ML-r2SCAN+rVV10 gives amorphous Bi19Si16Se65 (remark: a learned potential made the glass) a Young's modulus of 16 GPa.
ML-DFT (r2SCAN) gives cubic PdTe₃O₈ (Ia3̄, #206) a G-modulus of 36 GPa.
ML-DFT (r2SCAN) predicts that hexagonal Ti₆CuGa₂ (P6̄2m, #189) has a bulk modulus B of 123 GPa.
ML-hybrid DFT (HSE06) gives monoclinic MnZrSe₃ (P2₁/m, #11) an estimated E_gap of 0.9 eV.
ML-r2SCAN+U predicts that triclinic Ca₅Ta₅V₅Mo₃Ir₂O₃₀ (P1, #1) (remark: without LO-TO splitting) has a highest optical phonon frequency at Γ of 790 cm⁻¹.
ML-DFT (r2SCAN) predicts that monoclinic AgBiNiTeO₆ (Pc, #7) has a static dielectric constant of 25.
an ML model of a learned potential predicts that SiSrOxNy glass (Si:Sr = 95:5, O:N = 82:18) has a mass density of 2.5 g/cm3.
ML-r2SCAN+rVV10 predicts that monoclinic MoAs₂Te₂O₁₀ (C2/c, #15) (remark: without LO-TO splitting) has a highest optical phonon frequency at Γ of 938 cm⁻¹.